Machine-learning estimates, not calculations

Within surrogate DFT-HSE06, the Fe<sub>Hf</sub>–Si<sub>Hf</sub> center in monoclinic HfO<sub>2</sub> (remark: shallow levels aren't counted) is found to have a (3-/2-) defect level above the top of the valence band of 5.15 eV.

Li on Al's site next to Si on Al's site in α-Al2O3 (space group R-3c) was studied in surrogate DFT-HSE06 (remark: shallow levels aren't counted), where its (-/0) defect level above the top of the valence band equals 1.12 eV.

Within estimated DFT-HSE06, a defect pair of a silicon vacancy and an interstitial vanadium atom in 4H-SiC (remark: shallow levels aren't counted) is found to have a (-/0) defect level above the top of the valence band of 1.87 eV.